Surrogate-model predictions

ML-predicted r2SCAN+rVV10 gives the Ce (111)/N-ended δ-MoN-type MoN (11−20) interface (remark: this method has passed no lab check, and failed one on pairs that react) a reversible work per unit area to separate the interface into two free surfaces of 3.5 J m-2.

ML-predicted r2SCAN+rVV10 predicts that Im-3m Mo(111) on P-3m1 Ni2In3(10-10) has a work per unit area to separate the interface into two free surfaces of 3.8 J m-2.

ML-predicted r2SCAN+rVV10 gives YPt$_{2}$ (100) on CoGe$_{2}$ (201) a work per unit area to separate the interface into two free surfaces of 2.5 J m-2.

ML-predicted r2SCAN+rVV10 predicts that the Os (0001)/rutile-type OsO$_{2}$ (110) interface (remark: this method has passed no lab check, and failed one on pairs that react) has a reversible work per unit area to separate the interface into two free surfaces of 2.6 J m-2.

ML-predicted r2SCAN+rVV10 predicts that Fm-3m PrH2(111) on P63/mmc Hf(0001) has a work per unit area to separate the interface into two free surfaces of 2.2 J m-2.

ML-predicted r2SCAN+rVV10 gives CoSn$_{2}$ (100) on TaAs$_{2}$ (20-1) a work per unit area to separate the interface into two free surfaces of 1.3 J m-2.

ML-predicted r2SCAN+rVV10 predicts that RbLuS$_{2}$ (0001) on LaOF (001) has a work per unit area to separate the interface into two free surfaces of 0.2 J m-2.

ML-predicted r2SCAN+rVV10 gives TiSe (10-10) on ZnSe (110) (remark: this method failed a lab check: work of separation) a work per unit area to separate the interface into two free surfaces of 0.3 J m-2.

ML-predicted r2SCAN+rVV10 gives NiGe (011) on WC (10-11) a work per unit area to separate the interface into two free surfaces of 3.1 J m-2.

ML-predicted r2SCAN+rVV10 gives P6/mmm BaAg5(0001) on P63/mmc InGaO3(0001) (remark: this method failed a lab check: work of separation) a work per unit area to separate the interface into two free surfaces of 1.7 J m-2.

ML-predicted r2SCAN+rVV10 gives Pnma Pt2Ge3(001) on Im-3m Nb(110) a work per unit area to separate the interface into two free surfaces of 3.6 J m-2.

ML-predicted r2SCAN+rVV10 gives Ni$_{3}$N (0001) on ScPt$_{3}$ (110) a work per unit area to separate the interface into two free surfaces of 4.1 J m-2.

ML-predicted r2SCAN+rVV10 gives SrZnF$_{4}$ (001) on ZnO (10-10) a work per unit area to separate the interface into two free surfaces of 1.2 J m-2.

ML-predicted r2SCAN+rVV10 gives SrAg$_{5}$ (0001) on Li (111) a work per unit area to separate the interface into two free surfaces of 1.7 J m-2.

ML-predicted r2SCAN+rVV10 gives LaS (100) on Mo$_{5}$Si$_{3}$ (101) a work per unit area to separate the interface into two free surfaces of 1.9 J m-2.

ML-predicted r2SCAN+rVV10 predicts that FePt (101) on TiSb$_{2}$ (112) has a work per unit area to separate the interface into two free surfaces of 2.8 J m-2.

ML-predicted r2SCAN+rVV10 predicts that the TiAl (101)/monoclinic tungsten trioxide-type WO$_{3}$ (−101) interface (remark: this method failed a lab check: a work of adhesion's change between two substrates) has a reversible work per unit area to separate the interface into two free surfaces of 1.8 J m-2.

ML-predicted r2SCAN+rVV10 gives Ta$_{5}$Si$_{3}$ (110) on CuAl$_{2}$ (211) a work per unit area to separate the interface into two free surfaces of 3.9 J m-2.

ML-predicted r2SCAN+rVV10 predicts that Au (100) on Ir (110) has a work per unit area to separate the interface into two free surfaces of 3.5 J m-2.

ML-predicted r2SCAN+rVV10 predicts that Ti$_{3}$Se$_{4}$ (10-10) on V$_{3}$Ge (100) has a work per unit area to separate the interface into two free surfaces of 2.4 J m-2.

ML-predicted r2SCAN+rVV10 predicts that BaMg$_{2}$As$_{2}$ (0001) on B$_{6}$O (10-11) has a work per unit area to separate the interface into two free surfaces of 1.8 J m-2.

ML-predicted r2SCAN+rVV10 predicts that TiGa$_{3}$ (001) on wurtzite CuI (10-10) (remark: this method failed a lab check: work of separation) has a work per unit area to separate the interface into two free surfaces of 1.1 J m-2.

ML-predicted r2SCAN+rVV10 gives P42/mnm CoGa3(001) on Pnnm CuSe2(101) a work per unit area to separate the interface into two free surfaces of 2.1 J m-2.

ML-predicted r2SCAN+rVV10 predicts that ZrN (100) on NbIr (101) has a work per unit area to separate the interface into two free surfaces of 2.9 J m-2.

ML-predicted r2SCAN+rVV10 gives Cmcm ScGe2(021) on Fm-3m Rh2P(110) a work per unit area to separate the interface into two free surfaces of 2.7 J m-2.

ML-predicted r2SCAN+rVV10 gives LiPb (10-11) on Sc$_{2}$O$_{2}$S (0001) (remark: this method failed a lab check: work of separation) a work per unit area to separate the interface into two free surfaces of 0.8 J m-2.

ML-predicted r2SCAN+rVV10 gives Mo$_{2}$C (101) on TiAlN$_{2}$ (001) [rock salt (100)] a work per unit area to separate the interface into two free surfaces of 4 J m-2.

ML-predicted r2SCAN+rVV10 predicts that In (110) on Ru$_{7}$B$_{3}$ (10-10) has a work per unit area to separate the interface into two free surfaces of 2.8 J m-2.

ML-predicted r2SCAN+rVV10 gives the Ba (110)/B-ended aluminium diboride-type ZrB$_{2}$ (0001) interface (remark: this method has passed no lab check, and failed one on pairs that react) a reversible work per unit area to separate the interface into two free surfaces of 3.2 J m-2.

ML-predicted r2SCAN+rVV10 predicts that Cmmm Ta5B6(010) on P63/mmc Hf(10-10) has a work per unit area to separate the interface into two free surfaces of 5.4 J m-2.

ML-predicted r2SCAN+rVV10 predicts that HoMg (110) on Nb$_{2}$GaC (10-10) has a work per unit area to separate the interface into two free surfaces of 2.3 J m-2.

ML-predicted r2SCAN+rVV10 predicts that TbHg (100) on Y$_{2}$Si$_{2}$O$_{7}$ (110) (remark: this method failed a lab check: work of separation) has a work per unit area to separate the interface into two free surfaces of 1.5 J m-2.